Ga–Sb–Te–Se glass (7 at.% Ga, 63 at.% Sb, 14 at.% Te and 16 at.% Se) / ML-r²SCAN+rVV10 (remark: a learned potential made the glass) / Young's modulus: 28.5 GPa
Sn–Sb–Se glass (23 at.% Sn, 17 at.% Sb and 60 at.% Se) / ML-r²SCAN+rVV10 (remark: a learned potential made the glass) / Young's modulus: 21.6 GPa
As–Sb–P–Te glass (15 at.% As, 7 at.% Sb, 17 at.% P and 61 at.% Te) / ML-r²SCAN+rVV10 (remark: a learned potential made the glass) / Young's modulus: 20.6 GPa
tin silicon zirconium oxide glass (Si/(Sn+Si+Zr) = 0.07, Zr/(Sn+Si+Zr) = 0.03) / ML-r²SCAN+rVV10 (remark: a learned potential made the glass) / Young's modulus: 122 GPa
Sn0.53Mg0.22In0.17Hf0.08Ox glass / ML-r²SCAN+rVV10 (remark: a learned potential made the glass) / Young's modulus: 128 GPa
amorphous Zr69Y22Al9 oxynitride with 15% N / ML-r²SCAN+rVV10 (remark: a learned potential made the glass) / Young's modulus: 136 GPa
Nb0.38Te0.25Ti0.22Ta0.15Ox glass / ML-r²SCAN+rVV10 (remark: a learned potential made the glass) / Young's modulus: 74 GPa
amorphous Zn46Al29Ga15Mg10 oxide / ML-r²SCAN+rVV10 (remark: a learned potential made the glass) / Young's modulus: 106 GPa
Si0.46La0.29Mg0.25Ox glass / ML-r²SCAN+rVV10 (remark: a learned potential made the glass) / Young's modulus: 85 GPa
amorphous Ga92Si8 oxide / ML-r²SCAN+rVV10 (remark: a learned potential made the glass) / Young's modulus: 111 GPa
amorphous Ta32In26Co22Zn20 oxide / ML-r²SCAN+rVV10 (remark: a learned potential made the glass) / Young's modulus: 99 GPa
amorphous Si52Mg30Al18 oxide / ML-r²SCAN+rVV10 (remark: a learned potential made the glass) / Young's modulus: 92 GPa
Li–Ge–Te–S glass (9 at.% Li, 5 at.% Ge, 41 at.% Te and 45 at.% S) / ML-r²SCAN+rVV10 (remark: a learned potential made the glass) / Young's modulus: 19.3 GPa
Zr-Hf-Al-Si-O-N glass (cation ratio Zr:Hf:Al:Si = 71:11:11:7, N/(N+O) = 0.29) / ML-r²SCAN+rVV10 (remark: a learned potential made the glass) / Young's modulus: 148 GPa
Si-La-B-O-N glass (cation ratio Si:La:B = 81:13:6, N/(N+O) = 0.11) / ML-r²SCAN+rVV10 (remark: a learned potential made the glass) / Young's modulus: 75 GPa
amorphous Si73In19Al5Sn3 oxide / ML-r²SCAN+rVV10 (remark: a learned potential made the glass) / Young's modulus: 69 GPa